| crystal | symmetry | system | method | result |
|---|---|---|---|---|
| Pt3VCd4 | Pmn21 | neutral Pt vacancy, Pt-rich | ML-r2SCAN | E_form 1.3 eV |
| ThZr2N4 | Pnma | - | ML-HSE06 | estimated band gap 1.1 eV |
| zinc silicate(100) surface | Pnma | - | an ML model of the study of adsorption in HSE06+D4 (starting from r²SCAN's structures) | E_ads(O) from HSE06+D4 3.9 eV |
| Na4Ag8ScGa11O24 | P2/m | - | ML-r2SCAN | estimated band gap 1.4 eV |